Wherever a method is named below, the value is a machine-learned estimate of what it would give, not a calculation or measurement. Some random noise has been added.

Question: For a nearest-neighbor Te_Se–Sb_Se pair in cubic zinc monoselenide, what is the E_bind (neutral defects, positive means attraction) in ML-HSE06? Answer: 0.45 eV.
ML-HSE06 pairing energy (energy released on pairing) for neutral defects for a complex of Co in an interstitial position and Mn in an interstitial position (Co_i–Mn_i) in 3C-GaP: 1.1 eV.
The binding energy Eb (neutral defects, > 0 is attractive) that ML-HSE06 assigns to La on C's site next to Mn on C's site in C (Fd-3m) is about 3.31 eV.
At the ML-HSE06 level, the Eb for neutral defects (energy cost of separating the pair) for Mo in an interstitial position paired with Ta substituting for Cu in cuprite (Cu2O) is 1.2 eV.
For S on the Si sublattice at the interface between Hf (hcp) and Si(100) (remark: an idealized interface), the ML-r²SCAN segregation energy per dopant atom is -3.0 eV.
Going by ML-r²SCAN, the relaxed adhesion energy (work per area to split the interface, minimized over which surface keeps the impurity) for a layer of Sn(100) on a substrate of lithium niobate-type LiTaO3(10-10) with a sheet density of 7.8e14 B atoms per cm² sandwiched between them (remark: not checked against measurements) should be 0.4 J m⁻².
Applied to the Nb(110)/Si-terminated X1 oxyorthosilicate-type La2SiO5(010) junction incorporating F at 0.81 monolayer coverage (remark: not checked against measurements), ML-r²SCAN gives the film-substrate work of separation (including relaxation, with the impurity remaining on the surface where it is more stable) as about 0.54 J m⁻².
For the CuPd(110)/delafossite-type PdCoO2(01-12) interface after the addition of a sheet density of 1.4e15 Si atoms per cm² (remark: not checked against measurements), ML-r²SCAN gives the work of separation (relaxed separated slabs minus the joined interface, per unit area, with the impurity on its preferred side) as 2.21 J m⁻².
ML-HSE06 | the (V_O–Na_Y) defect complex in C-type yttrium(III) oxide | binding energy of the complex (positive means attraction) for neutral defects | about 7.00 eV
